Properties predicted by machine learning for possibly hypothetical materials (not simulated directly):

crystal & symmetry & system & theory & remark & result \\
\hline
ThMgCu$_4$ & #216 & (211)-oriented surface & ML-DFT-r2SCAN & - & γ$_{surf}$ 1.50 J/m² \\
Pb (111)/Ti-terminated Ti$_3$AlC$_2$ (0001) (312 MAX type) interface & - & - & ML-r2SCAN+rVV10 & this method failed a lab check & work of separation 2.74 J/m² \\
Dy$_2$Ge$_2$O$_7$ (dysprosium pyrogermanate) & #91 & - & ML-DFT-r2SCAN & - & electron band mass 0.44 mₑ \\
Na$_2$ScOsO$_6$ & #12 & (101)-oriented surface & ML-DFT-r2SCAN & - & γ$_{surf}$ 0.92 J/m² \\
(Ta,B)O$_x$-inserted amorphous SiO$_2$/HfO$_2$ (inserted cations: 75% Ta, 25% B) & - & - & ML-DFT-r2SCAN & a learned potential made the glass; this method failed a lab check; the HfO2 is largely crystalline & shift in threshold voltage -0.211 V \\
amorphous Nb$_{0.9}$Sn$_{0.1}$O$_{2.45}$/GaN interface & - & - & ML-r2SCAN with hybrid band edges & a learned potential made the glass; this method failed a lab check & electron injection barrier 0.67 eV \\
indium lanthanum germanium oxide glass (In$_{0.56}$La$_{0.27}$Ge$_{0.17}$O$_{1.585}$) & - & - & ML-r2SCAN+rVV10 & a learned potential made the glass & dens. 6.29 g cm⁻³ \\
Si$_{33.4}$La$_{10.6}$O$_{2.8}$N$_{53.2}$ glass & - & - & ML-r2SCAN+rVV10 & a learned potential made the glass & energy of formation from the elements -1.38 eV atom⁻¹ \\
celsian-type BaAl$_2$Ge$_2$O$_8$ & - & - & ML-DFT-r2SCAN & - & electronic dielectric constant 2.65 \\
MgO$_2$ (magnesium peroxide) & #164 & N at the O position & ML-r2SCAN+rVV10 with HSE06 band edges & further charges may be stable & (+/0) charge transition level above the VBM 1.18 eV \\
ScVO2(SeO3)2 & P21/c & - & ML-DFT-r2SCAN & - & electron band mass 10.3 mₑ \\
LaIrGa$_3$ & #107 & - & ML-DFT-r2SCAN & - & shear modulus 35.2 GPa \\
lanthanum tantalum aluminum silicon oxide glass (La$_{0.54}$Ta$_{0.25}$Al$_{0.14}$Si$_{0.07}$O$_{1.785}$) & - & - & ML-r2SCAN+rVV10 & a learned potential made the glass & Young's modulus E 87 GPa \\
tetragonal Sn (110)/cubic YMg (110) interface & - & - & ML-r2SCAN+rVV10 & this method failed a lab check & work of separation 2.18 J/m² \\
NaCaSb & #129 & (112)-oriented surface, from the bulk band edges & ML-DFT-HSE06 & - & ionisation energy 3.72 eV \\
Ni$_3$(AlO$_3$)$_2$ & #58 & Ni vacancy hopping, ion charge: 2, path: the easiest & ML-r2SCAN+U on a learned potential's paths & - & migration barrier E$_m$ 1.43 eV \\
Ba$_2$CaRu$_2$O$_6$ & #1 & 300 K & ML-r2SCAN+U & - & isotopically pure lattice thermal conductivity 2.30 W/(m K) \\
Cu(111) on SrMoO4(112) (scheelite structure) & - & - & ML-r2SCAN+rVV10 with HSE06 band edges & - & n-type Schottky barrier height 1.09 eV \\
Cr$_3$Ag$_9$Pt$_{52}$ & #38 & - & ML-DFT-r2SCAN & - & estimated electronic band gap 0.00 eV \\
Ba$_4$In$_3$ZnO$_{12}$ & #167 & - & ML-DFT-r2SCAN & - & plasma energy ħω_p 1.06 eV \\
BaGa$_5$Ag$_2$ & #71 & - & ML-DFT-r2SCAN & - & estimated electronic band gap 0.00 eV \\
Si/Zn0.875Mg0.125S0.5Se0.5 on GaP(110) & - & - & ML-HSE06+SOC & this method failed a lab check & valence band offset ΔE$_v$ (positive if lower in Zn$_{0.875}$Mg$_{0.125}$S$_{0.5}$Se$_{0.5}$) 1.13 eV \\
Sr3CeTh2As6 & C2/m & - & ML-DFT-HSE06 & - & estimated electronic band gap 1.03 eV \\
Li$_6$TiGa$_2$GeO$_{10}$ & #2 & - & ML-DFT-r2SCAN & - & m$_h$* 2.85 mₑ \\